Machine-learning estimates, not calculations

With ML-predicted r²SCAN+rVV10, we obtain for Ir(001) on TiC(001) (rock salt structure) (remark: this method has passed no lab check, and failed one on pairs that react) an ideal work of separation of 3.97 J m-2.
Calculations on P63/mmc Er(10-10) on P63mc CdBr2(0001) with ML-predicted r²SCAN+rVV10 (remark: this method failed a lab check: work of separation) yield an ideal work of separation of 1.66 J m-2.
Calculations on hexagonal ZrB2(10-11) on a C15 ZrW2(110) substrate with ML-predicted r²SCAN+rVV10 yield an ideal work of separation of 4.7 J m-2.
With ML-predicted r²SCAN+rVV10, we obtain for tetragonal Ta2B(001) on a C49 ZrSi2(010) substrate an ideal work of separation of 5.36 J m-2.
With ML-predicted r²SCAN+rVV10, we obtain for orthorhombic Sr3P4(010) on a trigonal GeO2(10-10) substrate an ideal work of separation of 2.06 J m-2.
With ML-predicted r²SCAN+rVV10, we obtain for cubic Ir(110) on a cubic Rb2Se(110) substrate (remark: this method failed a lab check: work of separation) an ideal work of separation of 1.39 J m-2.
Calculations on R-3m PtTe(0001) on P63/mmc Tm(0001) with ML-predicted r²SCAN+rVV10 yield an ideal work of separation of 2.5 J m-2.
Calculations on cubic LaNi2(100) on a L12 ScRh3(110) substrate with ML-predicted r²SCAN+rVV10 yield an ideal work of separation of 3.66 J m-2.
With ML-predicted r²SCAN+rVV10, we obtain for the B-terminated rhombohedral MoB2-type MoB2(0001)–Al(001) interface (remark: this method has passed no lab check, and failed one on pairs that react) an ideal work of separation of 2.69 J m-2.
With ML-predicted r²SCAN+rVV10, we obtain for the B-terminated rhombohedral MoB2-type MoB2(0001)–Y(0001) interface (remark: this method has passed no lab check, and failed one on pairs that react) an ideal work of separation of 4.48 J m-2.
Calculations on orthorhombic CsO(011) on an orthorhombic ZnSiN2(100) substrate with ML-predicted r²SCAN+rVV10 yield an ideal work of separation of 0.55 J m-2.
With ML-predicted r²SCAN+rVV10, we obtain for pyrochlore Bi2Ru2O7(111) on a trigonal ZrS2(0001) substrate (remark: this method failed a lab check: work of separation) an ideal work of separation of 0.85 J m-2.
With ML-predicted r²SCAN+rVV10, we obtain for α2-Ti3Al(10-10) on a cubic AuZn(110) substrate an ideal work of separation of 3.34 J m-2.
With ML-predicted r²SCAN+rVV10, we obtain for hexagonal GaN(10-10) on a tetragonal Cu2ZnGeS4(001) substrate an ideal work of separation of 0.88 J m-2.
Calculations on orthorhombic Sr2PdO3(001) on an orthorhombic Gd3GaO6(110) substrate with ML-predicted r²SCAN+rVV10 yield an ideal work of separation of 1.14 J m-2.
Calculations on P-6m2 WC(10-11) on Pnma GeSe(100) with ML-predicted r²SCAN+rVV10 (remark: this method failed a lab check: work of separation) yield an ideal work of separation of 2.26 J m-2.